Task: estimate the ML-r²SCAN result for the NdCr2B6 (101) surface (space group Immm).
Answer: workfunction 3.81 eV